Estimated by a model fitted to DFT

Q: What does ML-r2SCAN+rVV10 give for copper diselenide (010) on a ferroelectric orthorhombic zirconia(110) substrate (remark: this method failed a lab check: work of separation)?
A: The W_sep is 0.7 J/m2.

Q: What does ML-r2SCAN+rVV10 give for Fm-3m YSe(100) on P42/mnm TaO2(110)?
A: The W_sep is 1.52 J/m2.

Q: What does ML-r2SCAN+rVV10 give for zirconium carbide (100) on a titanium trialuminide (001) substrate?
A: The W_sep is 2.61 J/m2.

Q: What does ML-r2SCAN+rVV10 give for the zirconium carbide (001)/iridium(001) interface (remark: this method has passed no lab check, and failed one on pairs that react)?
A: The W_sep is 3.85 J/m2.

Q: What does ML-r2SCAN+rVV10 give for Pnma NiSi(011) on F-43m CdTe(100) (remark: this method failed a lab check: work of separation)?
A: The W_sep is 0.81 J/m2.

Task: estimate the ML-r2SCAN+rVV10 result for palladium tetrafluoride (110) on a La₄Ti₃O₁₂(0001) substrate.
Answer: W_sep 1.41 J/m2

Q: What does ML-r2SCAN+rVV10 give for Hf₃AlN(001) on an yttrium dihydride (111) substrate?
A: The W_sep is 1.79 J/m2.

Q: What does ML-r2SCAN+rVV10 give for Ga₂AsP(112) [zincblende (110)] on a xenon tetrafluoride (102̄) substrate?
A: The W_sep is 1.92 J/m2.